Machine-learning estimates, not calculations

- rock-salt MgO, Sc on Mg's site next to interstitial Cr: ML-estimated HSE06 (remark: shallow levels aren't counted) energy of the +2/+1 transition above the valence band top 4.29 eV
- α-Al2O3 (R-3c), P on the Al sublattice next to substitutional Zr on the Al site: ML-HSE06 (remark: shallow levels aren't counted) -3/-5 charge-state transition energy above the VBM 7.68 eV